Within ML-DFT-HSE06, sulfur-site iodine (I_S) in SrIn₂S₄ [Fd3̄m] (remark: further charges may be stable) is found to have an E(0/1+) - E_VBM of 2.51 eV.
Al₂O₃ (100) (C2/m) deposited on TiPtGe (100) (F4̄3m) was studied in ML-r2SCAN+rVV10 (remark: this method failed a lab check), where its separation work equals 0.72 J/m².
Within ML-r2SCAN+rVV10, Cr(110) on Zr-ended SrZrO3(010) (orthorhombic perovskite structure) (remark: this method failed a lab check) is found to have an ideal work of separation (W_sep) of 1.75 J/m².
Within ML-r2SCAN with HSE06 band edges, the HfW₂–AlAs (110) interface (remark: this method failed a lab check) is found to have an electron Schottky barrier of 0.63 eV.
RbReSi3Ge6O22 [P1] was studied in ML-r2SCAN+rVV10, where its estimated band gap equals 3.02 eV.
Within ML-DFT-HSE06, Y₃Zr₈GaO₂₂ [Cmce] is found to have an estimated band gap of 4.99 eV.
Pt₂CuSi₂ [P6̄2m] was studied in ML-DFT-r2SCAN, where its enthalpy of formation equals -0.47 eV per atom.
I41/amd ZrSiO4(100) on R3m BaTiO3(11-20), fit 2 was studied in ML-r2SCAN+rVV10 with HSE06 band edges, where its valence band lineup (ZrSiO₄ measured from BaTiO₃) equals -0.59 eV.